Machine-learning estimates, not calculations

[surrogate r2SCAN+rVV10] PdHg(110)/PbF2(111) interface (remark: this method failed a lab check: work of separation): work per unit area to separate the interface into two free surfaces = 0.45 J m⁻²
[surrogate r2SCAN+rVV10] TaC(100)/HfSi(110) interface: work per unit area to separate the interface into two free surfaces = 2.02 J m⁻²
[surrogate r2SCAN+rVV10] LaRu2(100)/Mo2N(001) interface: work per unit area to separate the interface into two free surfaces = 3.13 J m⁻²
[surrogate r2SCAN+rVV10] Nb5Te4(110)/Cu(110) interface: work per unit area to separate the interface into two free surfaces = 1.55 J m⁻²
[surrogate r2SCAN+rVV10] P63mc MgTe(10-10) on C2/c SrAl4O7(110): work per unit area to separate the interface into two free surfaces = 1.36 J m⁻²
[surrogate r2SCAN+rVV10] ZrAl3(101)/Pb(110) interface: work per unit area to separate the interface into two free surfaces = 1.59 J m⁻²
[surrogate r2SCAN+rVV10] Ti(0001) on In2O3(11−20) (corundum structure) (remark: this method failed a lab check: a work of adhesion's change between two substrates): reversible work per unit area to separate the interface into two free surfaces = 5.47 J m⁻²
[surrogate r2SCAN+rVV10] Ta2Ni(110)/FeP2(010) interface (remark: this method failed a lab check: work of separation): work per unit area to separate the interface into two free surfaces = 4.53 J m⁻²
[surrogate r2SCAN+rVV10] PrH2(111)/monoclinic BiVO4(110) interface (remark: this method failed a lab check: work of separation): work per unit area to separate the interface into two free surfaces = 1.72 J m⁻²
[surrogate r2SCAN+rVV10] Ti2AlN(0001)/hexagonal Si3N4(10-10) interface (remark: this method failed a lab check: work of separation): work per unit area to separate the interface into two free surfaces = 4.11 J m⁻²
[surrogate r2SCAN+rVV10] BeF2(10-10)/GaF3(01-12) interface: work per unit area to separate the interface into two free surfaces = 1.91 J m⁻²
[surrogate r2SCAN+rVV10] BaAg5(10-10)/Mo2C(101) interface: work per unit area to separate the interface into two free surfaces = 2.52 J m⁻²